LiNbO$_{3}$(11$\bar{2}$0) with a Ba(110) overlayer by ML-r2SCAN+rVV10 (remark: this method failed a lab check) => work of separation 1.5 J/m²
AlF$_{3}$(10$\bar{1}$0) with a Cd(0001) overlayer by ML-r2SCAN+rVV10 (remark: this method failed a lab check) => work of separation 0.2 J/m²
CaCO$_{3}$(10$\bar{1}$4) with a CuZn(110) overlayer by ML-r2SCAN+rVV10 (remark: this method failed a lab check) => work of separation 0.5 J/m²
LaScO$_{3}$(100) with a Zn(0001) overlayer by ML-r2SCAN+rVV10 (remark: this method failed a lab check) => work of separation 0.9 J/m²
Sr-terminated SrSnO$_{3}$(010) with a Mo(110) overlayer by ML-r2SCAN+rVV10 (remark: this method failed a lab check) => work of separation 1.1 J/m²
CuZn(110) on NiSi(210) (MnP structure) by ML-r2SCAN+rVV10 (remark: this method failed a lab check) => work of separation 2.8 J/m²
Al$_{2}$SiO$_{5}$(101) with a Be(0001) overlayer by ML-r2SCAN+rVV10 (remark: this method failed a lab check) => work of separation 0.7 J/m²
RhSi(001) with a CoAl(110) overlayer by ML-r2SCAN+rVV10 (remark: this method failed a lab check) => work of separation 3.3 J/m²
corundum-type Al$_{2}$O$_{3}$(11$\bar{2}$0) with a K(110) overlayer by ML-r2SCAN+rVV10 (remark: this method failed a lab check) => work of separation 0.6 J/m²
ZnWO$_{4}$(010) with a Pb(111) overlayer by ML-r2SCAN+rVV10 (remark: this method failed a lab check) => work of separation 0.4 J/m²
Mo(110) on Ti-ended Ti2AlC(0001) (211 MAX structure) by ML-r2SCAN+rVV10 (remark: this method failed a lab check) => work of separation 5.2 J/m²
V-terminated VB$_{2}$(0001) with a Rh(001) overlayer by ML-r2SCAN+rVV10 (remark: this method failed a lab check) => work of separation 6.3 J/m²
KCl(001) with a Ru(0001) overlayer by ML-r2SCAN+rVV10 (remark: this method failed a lab check) => work of separation 0.5 J/m²
Ca-terminated CaZrO$_{3}$(010) with a Ru(0001) overlayer by ML-r2SCAN+rVV10 (remark: this method failed a lab check) => work of separation 1.3 J/m²
Tl(0001) on HfO2(100) (polar orthorhombic hafnia structure) by ML-r2SCAN+rVV10 (remark: this method failed a lab check) => work of separation 0.5 J/m²
SrO(110) with a Ni(001) overlayer by ML-r2SCAN+rVV10 (remark: this method failed a lab check) => work of separation 1.7 J/m²
Ti-terminated Ti$_{2}$AlN(0001) with a RuAl(110) overlayer by ML-r2SCAN+rVV10 (remark: this method failed a lab check) => work of separation 5.3 J/m²
ZnAl$_{2}$O$_{4}$(001) with a Sr(111) overlayer by ML-r2SCAN+rVV10 (remark: this method failed a lab check) => work of separation 1.2 J/m²
Cu3Au(111) on Si2N2O(010) (sinoite structure) by ML-r2SCAN+rVV10 (remark: this method failed a lab check) => work of separation 1.7 J/m²
NiSi$_{2}$(111) with a Nb(110) overlayer by ML-r2SCAN+rVV10 (remark: this method failed a lab check) => work of separation 3.8 J/m²
Pt(001) on MgO(110) (rock salt structure) by ML-r2SCAN+rVV10 (remark: this method failed a lab check) => work of separation 2.1 J/m²
Cu$_{2}$O(111) with a Sb(0001) overlayer by ML-r2SCAN+rVV10 (remark: this method failed a lab check) => work of separation 0.8 J/m²
Pd(111) on PtCoO2(11−20) (delafossite structure) by ML-r2SCAN+rVV10 (remark: this method failed a lab check) => work of separation 2.4 J/m²
Al-terminated Ti$_{2}$AlC(0001) with a Cu(111) overlayer by ML-r2SCAN+rVV10 (remark: this method failed a lab check) => work of separation 3.3 J/m²
N-terminated Ta$_{2}$N(0001) with a Co(0001) overlayer by ML-r2SCAN+rVV10 (remark: this method failed a lab check) => work of separation 2.7 J/m²
K(110) on MgWO4(−111) (wolframite structure) by ML-r2SCAN+rVV10 (remark: this method failed a lab check) => work of separation 0.8 J/m²
Al(111) on ZrC(001) (rock salt structure) by ML-r2SCAN+rVV10 (remark: this method failed a lab check) => work of separation 2.1 J/m²
Pd$_{2}$Si(0001) with a Pt$_{3}$Sn(111) overlayer by ML-r2SCAN+rVV10 (remark: this method failed a lab check) => work of separation 2.9 J/m²
CdF$_{2}$(111) with a TiAl(101) overlayer by ML-r2SCAN+rVV10 (remark: this method failed a lab check) => work of separation 1.6 J/m²
ZrSi(210) with a Pb(111) overlayer by ML-r2SCAN+rVV10 (remark: this method failed a lab check) => work of separation 1.3 J/m²
CaSnO$_{3}$(001) with a CuPd(110) overlayer by ML-r2SCAN+rVV10 (remark: this method failed a lab check) => work of separation 1.5 J/m²
Mo$_{2}$C(111) with a Pt(111) overlayer by ML-r2SCAN+rVV10 (remark: this method failed a lab check) => work of separation 4.1 J/m²